# Neural-network predictions for materials that may not exist (not first-principles results)

ML-r2SCAN run on Y7O6F9 (space group C2) finished: elastic constant (C66) = 59.1 GPa